Estimates for ideal, clean interfaces

According to estimated r2SCAN+rVV10, Sr-terminated SrMoO$_{3}$(001) with a Be(0001) overlayer (remark: this method has passed no lab check, and failed one on pairs that react) has a work of separation of 1.33 J/m².